Predictions of a model fitted to DFT for real and hypothetical materials

Within ML-r²SCAN+rVV10, the (101̄0) NiAuBi₂ surface [P3̄m1] is found to have an electron work function of 4.28 eV.

the (102) GdRuAs₂ surface [P4/nmm] was studied in ML-r2SCAN, where its electron work function equals 4.08 eV.

the (101) LaRu₂As₂ surface [I4/mmm] was studied in ML-r2SCAN, where its electron work function equals 4.49 eV.

the (301) Dy₂RuCd₂ surface [I4/mmm] was studied in ML-r2SCAN, where its electron work function equals 3.66 eV.

The (40-1) surface of Y2HfN3 [C2/m] was studied in ML-r2SCAN, where its electron work function equals 1.67 eV.

the (001) Na₄Sn₂Bi₅ surface [P2/m] was studied in ML-r²SCAN+rVV10, where its electron work function equals 3.62 eV.

Within ML-r2SCAN, the (101̄4) SrLiLu₄AlAu₂ surface [R3m] is found to have an electron work function of 3.06 eV.

the (001) Mg₂RuPt₉ surface [P4/mmm] was studied in ML-r2SCAN, where its electron work function equals 4.90 eV.

the (210) Ti₃CrO surface [Pm3̄m] was studied in ML-r2SCAN, where its electron work function equals 3.59 eV.

the (0001) PrPt₅ surface [P6/mmm] was studied in ML-r²SCAN+rVV10, where its electron work function equals 4.90 eV.

Within ML-r2SCAN, the (101) Ta₂IrC₂ surface [I4/mmm] is found to have an electron work function of 4.11 eV.

Within ML-PBEsol, the (112) Cr₃PtN surface [P4̄m2] is found to have an electron work function of 4.56 eV.

Within ML-r2SCAN, the (511) Ti₉TeSe₁₇ surface [Cm] is found to have an electron work function of 5.47 eV.

Within ML-r2SCAN, the (101̄0) CaLaSi₃Ag surface [P6̄] is found to have an electron work function of 2.87 eV.

the (0001) KMo₃S₃ surface [P6₃/m] was studied in ML-r2SCAN, where its electron work function equals 3.09 eV.

the (120) Sc₄PtTe surface [Pnma] was studied in ML-r2SCAN, where its electron work function equals 3.28 eV.